BeTe [P63mc], Li on Be's site
functional: ML-r2SCAN with HSE06 band edges
remark: further charges may be stable
(0/-1) charge transition level above the VBM: 0.09 eV

cubic Pd₃Ir₄InY₈ [Fm-3m]
functional: ML-DFT-r2SCAN
E_form: -0.84 eV per atom